Estimates, from a fitted model

# ML-estimated lattice thermal conductivity [W/(m K)]; ML-estimated formation energy [eV/atom]; ML-estimated bulk modulus [gigapascals]; ML-estimated highest phonon frequency [cm⁻¹]; ML-estimated Debye temperature θ_D [kelvins]
Ca0.735Sr0.245Fe4Sb12.08: 1.54, -0.19, 88, 254, 291
Ca3AlSb3: 1.44, -0.95, 41.2, 304, 253
GeLa3SbTe7 (P-3m1): 0.64, -1.19, 40.2, 196, 192
YbAsIr: 4.33, -1.00, 139, 241, 213
CaMg4Ag2Sb4: 1.35, -0.52, 44.4, 245, 248
AgCd2AlTe4: 1.55, -0.45, 41.6, 302, 168
aluminium monotelluride: 4.77, -0.52, 27.9, 408, 199
ZrVAs: 16.5, -0.95, 148, 307, 430
Yb0.752Eu0.188Fe4Sb12.07: 1.23, -0.20, 88, 259, 283
CdSi0.96Sn0.04As2: 5.1, -0.18, 73, 400, 274
TaCo2Ge: 8.9, -0.39, 217, 227, 330
GeO3Si: 12.5, -2.38, 29.0, 956, 401
Ho4SiAg8Se6S6: 0.51, -1.04, 61, 421, 197
Ni5In4Bi5: 1.56, -0.14, 75, 200, 200
Fe3RhSb8: 4.39, -0.16, 105, 268, 324
iron monoantimonide: 3.92, -0.08, 84, 255, 315
OsGa2.2In0.8: 2.88, -0.23, 113, 284, 312
CdSnBi2: 1.43, 0.02, 41.5, 145, 136
OsPdSb6: 1.66, -0.23, 87, 213, 220
Sc6NbBi2: 4.39, -0.52, 70, 255, 267
SrAgSb0.3N0.7: 1.79, -0.54, 64, 427, 255
Sb2Te0.9IO0.1: 0.55, -0.21, 28.9, 249, 145
As8EuMn11: 3.38, -0.46, 56, 265, 285
B2OsTe: 20.5, -0.07, 140, 809, 316